Output of a DFT surrogate for materials that may not exist (not first-principles results):

trigonal FeAg2RbAs2Se8 (P-3) / ML-HSE / clamped-ion dielectric permittivity ε(∞): 8.3
monoclinic ZnP2O6 (zinc metaphosphate) (C2/m), migration of the Zn vacancy, ion charge: 2, path: the easiest / ML-HSE06 on a learned potential's paths / migration energy barrier: 1.05 eV
BaO2H2(10-1) [P21/c]/BaTe(100) [Fm-3m] / ML-r2SCAN+rVV10 with HSE06 band edges / hole barrier from BaO2H2 into BaTe: -2.64 eV
Fm-3m Pt(111) on Ama2 Sr2GeSe4(100) / ML-r2SCAN+rVV10 with HSE06 band edges (remark: this method failed a lab check) / Schottky barrier to the conduction band: 0.86 eV